Estimated by a model fitted to DFT

Calculations on Ge on Ti's site next to interstitial Ti in rutile TiO2 (P42/mnm) with ML-estimated HSE06 (remark: shallow levels aren't counted) yield a charge-state transition level (1+/0) referenced to the VBM of 3.3 eV. Calculations on Al on La's site next to B on La's site in hexagonal La2O3 (P-3m1) with ML-HSE06 yield a complex binding energy ((Al$_\text{La}$-B$_\text{La}$)$^{1+}$ from Al$_\text{La}^{0}$ + B$_\text{La}^{1+}$, isolated defects minus complex) of 0.39 eV. With surrogate r2SCAN, we obtain for Ta diffusing interstitially in O$_{2}$Sn (P4$_{2}$/mnm) (rutile, net charge +4) a migration barrier of 1.3 eV. Calculations on vacancy-mediated I diffusion on the O sublattice in MgO (Fm$\bar{3}$m) (rock-salt, singly positive) with estimated r2SCAN yield a migration barrier of 4.54 eV. Calculations on Au migration by the interstitial mechanism in BeO (P63mc) (wurtzite, charge +1) with estimated HSE06 yield a migration barrier of 0.79 eV. With ML-predicted HSE06, we obtain for the Ge$_\text{Si}$-C$_\text{i}$ associate in β-N$_{4}$Si$_{3}$ (P6$_{3}$/m) (remark: shallow levels aren't counted) a charge-state transition level (1−/2−) referenced to the VBM of 3.87 eV. Calculations on vacancy-mediated Se diffusion on the C sublattice in C (Fd$\bar{3}$m) (diamond-cubic, singly positive) with ML-estimated r2SCAN yield a migration barrier of 8.83 eV. With ML-HSE06, we obtain for the P$_\text{S}$-N$_\text{i}$ associate in 2H-MoS$_{2}$ a complex binding energy (neutral defects, isolated defects minus complex) of 1.94 eV. With surrogate HSE06, we obtain for the F$_\text{O}$-Ni$_\text{i}$ associate in α-Al$_{2}$O$_{3}$ a complex binding energy ((F$_\text{O}$-Ni$_\text{i}$)$^{4+}$ from F$_\text{O}^{1+}$ + Ni$_\text{i}^{3+}$, isolated defects minus complex) of -1.32 eV. Calculations on the C$_\text{Sb}$-Te$_\text{Sb}$ associate in zinc-blende GaSb with estimated HSE06 yield a complex binding energy (neutral defects, isolated defects minus complex) of 1.01 eV. With ML-predicted r2SCAN, we obtain for vacancy-mediated Au diffusion on the Si sublattice in CSi (F$\bar{4}$3m) (3C, singly positive) a migration barrier of 4.25 eV. With ML-HSE06, we obtain for the W$_\text{B}$-H$_\text{i}$ associate in h-BN a complex binding energy ((W$_\text{B}$-H$_\text{i}$)$^{1+}$ from W$_\text{B}^{1+}$ + H$_\text{i}^{0}$, isolated defects minus complex) of 3.33 eV. Calculations on the S$_\text{P}$-Zr$_\text{Ga}$ associate in 3C-GaP with ML-HSE06 yield a complex binding energy ((S$_\text{P}$-Zr$_\text{Ga}$)$^{1+}$ from S$_\text{P}^{1+}$ + Zr$_\text{Ga}^{0}$, isolated defects minus complex) of 0.32 eV. Calculations on Ta diffusing interstitially in AlLaO$_{3}$ (R$\bar{3}$c) (rhombohedral, doubly positive) with ML-estimated r2SCAN yield a migration barrier of 1.86 eV. Calculations on Ge diffusing interstitially in F$_{3}$Y (Pnma) (orthorhombic, net charge +4) with ML-estimated r2SCAN yield a migration barrier of 1.92 eV. With ML-estimated HSE06, we obtain for the Cd$_\text{Hf}$-Sc$_\text{Si}$ associate in zircon-type HfO$_{4}$Si (remark: shallow levels aren't counted) a charge-state transition level (2−/3−) under the CBM of 5.25 eV. Calculations on As on N's site next to Sr on Al's site in wurtzite AlN (P63mc) with ML-predicted HSE06 yield a complex binding energy (Fermi level at the valence band maximum, isolated defects minus complex) of 2.34 eV. With surrogate HSE06, we obtain for the P$_\text{In}$-Ta$_\text{In}$ associate in zinc-blende InP (F$\bar{4}$3m) (remark: shallow levels aren't counted) a charge-state transition level (4+/3+) referenced to the VBM of 0.25 eV. Calculations on the Li$_\text{Ga}$-Y$_\text{Ga}$ associate in CuAu-type As$_{2}$GaIn (alloy in an ordered configuration) with estimated HSE06 yield a complex binding energy (Fermi level at the conduction band minimum, isolated defects minus complex) of 0.02 eV. With ML-estimated r2SCAN, we obtain for Ge diffusing interstitially in Si (Fd$\bar{3}$m) (diamond-cubic, doubly negative) a migration barrier of 0.73 eV. With surrogate r2SCAN, we obtain for vacancy-mediated C diffusion on the Cd sublattice in CdTe (F$\bar{4}$3m) (zinc-blende, doubly negative) a migration barrier of 2.35 eV. Calculations on Mn migration by the interstitial mechanism in Si2N2O (Cmc21) (orthorhombic, charge +1) with estimated r2SCAN yield a migration barrier of 0.35 eV. Calculations on the Mn$_\text{Ga}$-Zn$_\text{Ga}$ associate in α-GaN with estimated HSE06 yield a complex binding energy (Fermi level at the valence band maximum, isolated defects minus complex) of 0.75 eV. With ML-estimated HSE06, we obtain for the In$_\text{Hf}$-V$_\text{Hf}$ associate in baddeleyite-type HfO$_{2}$ a complex binding energy ((In$_\text{Hf}$-V$_\text{Hf}$)$^{1+}$ from In$_\text{Hf}^{0}$ + V$_\text{Hf}^{1+}$, isolated defects minus complex) of 0.71 eV. With ML-predicted HSE06, we obtain for Ge on Zr's site next to Sn on Zr's site in monoclinic ZrO2 (P21/c) a complex binding energy ((Ge$_\text{Zr}$-Sn$_\text{Zr}$)$^{0}$ from Ge$_\text{Zr}^{0}$ + Sn$_\text{Zr}^{0}$, isolated defects minus complex) of 0.22 eV. Calculations on the Ti$_\text{In}$-Ti$_\text{In}$ associate in c-In$_{2}$O$_{3}$ with ML-HSE06 yield a complex binding energy ((Ti$_\text{In}$-Ti$_\text{In}$)$^{2+}$ from Ti$_\text{In}^{1+}$ + Ti$_\text{In}^{1+}$, isolated defects minus complex) of -0.25 eV. With ML-estimated r2SCAN, we obtain for Sn diffusing interstitially in S$_{2}$W (P6$_{3}$/mmc) (bulk 2H, singly positive) a migration barrier of 1.29 eV. Calculations on the Nb$_\text{B}$-Nb$_\text{B}$ associate in cubic AsB (F$\bar{4}$3m) with ML-estimated HSE06 yield a complex binding energy ((Nb$_\text{B}$-Nb$_\text{B}$)$^{0}$ from Nb$_\text{B}^{0}$ + Nb$_\text{B}^{0}$, isolated defects minus complex) of 0.46 eV. Calculations on the P$_\text{Ga}$-Y$_\text{In}$ associate in GaInO$_{4}$Zn (P2/m) (alloy in an ordered configuration) with estimated HSE06 yield a complex binding energy ((P$_\text{Ga}$-Y$_\text{In}$)$^{2+}$ from P$_\text{Ga}^{2+}$ + Y$_\text{In}^{0}$, isolated defects minus complex) of 0.15 eV. With surrogate HSE06, we obtain for the Ga$_\text{Se}$-Sr$_\text{Zn}$ associate in sphalerite SeZn a complex binding energy (neutral defects, isolated defects minus complex) of 0.28 eV. With ML-HSE06, we obtain for F on O's site next to interstitial Be in tetragonal SrTiO3 (I4/mcm) a complex binding energy (neutral defects, isolated defects minus complex) of -0.16 eV. Calculations on vacancy-mediated Lu diffusion on the Ni sublattice in Ni (Fm$\bar{3}$m) (fcc) with ML-r2SCAN yield a migration barrier of 1.52 eV.